1. Fe2K3Br9 (space group #52): ML-r²SCAN+U and HSE06 total IR intensity 1289 km/mol
2. cadmium metaphosphate (space group #146): ML-r2SCAN meta-GGA negative ratio of transverse to axial strain 0.268